| crystal | symmetry | case | theory | remark | result |
|---|---|---|---|---|---|
| Ir$_{6}$MnCu(0 0 1) surface | Pmmm, #47 | - | ML-r2SCAN | - | surface energy γ 2.32 J/m^2 |
| ErLiP$_{2}$S$_{7}$(10-14) surface | R-3m, #166 | from the bulk band edges | ML-r2SCAN+rVV10 | 4f levels left out | ionisation energy 6.44 eV |
| Li$_{18}$P$_{6}$Ru$_{8}$O$_{39}$ | P2$_{1}$, #4 | - | ML-r2SCAN | - | average electron effective mass 20.8 m_0 |
| C$_{9}$H$_{8}$N$_{2}$O$_{7}$Cr | P-1, #2 | - | ML-r2SCAN+rVV10 | - | hole mass 18.7 m_0 |
| Zr$_{3}$KN$_{4}$ | Pm-3m, #221 | - | ML-r2SCAN, quasi-harmonic to first order | - | r2SCAN-calculated average linear thermal expansivity at T = 300 K 8.8 ×10⁻⁶ K⁻¹ |
| Ga$_{2}$MgCu$_{6}$(11-20) surface | R-3m, #166 | - | ML-r2SCAN | - | work function φ 4.48 eV |
| Cd3MoN4 | Pmn21 | - | ML-GW (G₀W₀@r2SCAN) | - | predicted VBM–CBM gap 2.33 eV |
| amorphous Al$_{2}$O$_{3}$ with a crystalline Hf$_{3}$AlC$_{4}$ metal gate, with 2 O/nm² at the interface | - | - | ML-r2SCAN | a learned potential made the glass; this method failed a lab check | metal gate effective work function 3.41 eV |
| NiCu$_{2}$RbO$_{4}$(0 1 0) surface | C2/c, #15 | - | ML-r2SCAN | - | surface energy γ 0.57 J/m^2 |
| bilayer V2AgF12 | - | - | ML-r2SCAN+rVV10 | this method failed a lab check | separation work 0.259 J/m^2 |
| AuPd$_{8}$Sn$_{3}$Ag$_{4}$ | P-1, #2 | - | ML-r2SCAN | - | K$_{0}$ 138 GPa |
| GaPt$_{5}$Ni$_{2}$ | Pbam, #55 | neutral platinum monovacancy, under platinum-rich conditions | ML-r2SCAN | - | formation energy 1.13 eV |
| Aem2 Bi2TeO5(100) on Pm-3m KZnF3(100) | - | - | ML-r2SCAN+rVV10 with HSE06 band edges | - | VBO (film − the substrate) 1.55 eV |
| Y$_{2}$Si$_{2}$O$_{7}$ (110) with a Ru$_{4}$Si$_{3}$ (001) overlayer | - | - | ML-r2SCAN+rVV10 with HSE06 band edges | this method failed a lab check | n-type barrier height 2.31 eV |
| Li14Ge3Te11S2 | P4212 | - | ML-r2SCAN and r2SCAN+rVV10 | - | ε(0) 9.4 |
| a-Si$_{0.08}$As$_{0.18}$Te$_{0.09}$Se$_{0.65}$ | - | - | ML-r2SCAN+D3 | a learned potential made the glass | per-atom formation energy -0.08 eV per atom |
| TiNa$_{2}$I$_{4}$(0 1 1) surface | Pbam, #55 | from the bulk band edges | ML-r2SCAN+U | - | ionisation energy 4.87 eV |
| a-SiWO$_{x}$N$_{y}$ (Si:W = 88:12, O:N = 21:79) | - | - | ML-r2SCAN with HSE06's shift | a learned potential made the glass; this method failed a lab check | predicted Tauc gap energy E$_{T}$ 3.60 eV |
| HfCaO$_{3}$(2 2 1) surface | Pm-3m, #221 | - | ML-r2SCAN+rVV10 | - | surface energy γ 1.33 J/m^2 |
| SrRbAs | P4/nmm, #129 | - | ML-r2SCAN+rVV10 | - | ΔH$_{f}$ -0.97 eV per atom |
| H$_{34}$C$_{23}$N$_{6}$O$_{7}$(10-11) surface | P6$_{3}$mc, #186 | - | ML-r2SCAN | - | surface energy γ 0.16 J/m^2 |
| Mn$_{3}$Zn$_{2}$O$_{8}$ | P2$_{1}$/c, #14 | - | ML-r2SCAN+U | - | ΔH$_{f}$ -1.80 eV per atom |
| Tc$_{3}$Hf$_{2}$Mg(10-12) surface | P-3m1, #164 | - | ML-r2SCAN | - | work function φ 4.28 eV |
| Pt$_{2}$RuIr$_{3}$Ni$_{9}$(0 1 0) surface | Pmc2$_{1}$, #26 | - | ML-r2SCAN | - | work function φ 4.97 eV |